Estimated by a model fitted to DFT

compound, functional, remark, work of separation [J/m²]
WN(10-12) (P-6m2)/MgF2(110) (P42/mnm), surrogate r2SCAN+rVV10, this method failed a lab check: work of separation, 0.9
Cu(111) (Fm-3m)/NdHg(110) (Pm-3m), surrogate r2SCAN+rVV10, -, 2.4
I41/a SrZnF4(001) on Cmcm Gd3NbO7(010), surrogate r2SCAN+rVV10, -, 1.4
SrSnO3(001)/NiAl(110) interface, surrogate r2SCAN+rVV10, this method failed a lab check: a work of adhesion's change between two substrates, 2.1
TiRe(110) (Pm-3m)/MgI2(01-11) (P-3m1), surrogate r2SCAN+rVV10, this method failed a lab check: work of separation, 1.2
TaC(100) (Fm-3m)/KBr(100) (Fm-3m), surrogate r2SCAN+rVV10, this method failed a lab check: work of separation, 0.4
Ni3Ge(111) (Pm-3m)/Xe(111) (Fm-3m), surrogate r2SCAN+rVV10, this method failed a lab check: work of separation, 0.3
DyH2(111) (Fm-3m)/Ti3AlC2(0001) (P63/mmc), surrogate r2SCAN+rVV10, -, 2.5
Hf3Si2(110) (P4/mbm)/Nb2Se(001) (C2/m), surrogate r2SCAN+rVV10, -, 2.5
Ti2InN(0001) (P63/mmc)/ZnO(10-10) (P63mc), surrogate r2SCAN+rVV10, this method failed a lab check: work of separation, 3.3
Pnma Ni3B(001) on Fm-3m Au(111), surrogate r2SCAN+rVV10, -, 3
ZrTe(10-10) (P-6m2)/PdSi(101) (Pnma), surrogate r2SCAN+rVV10, -, 0.9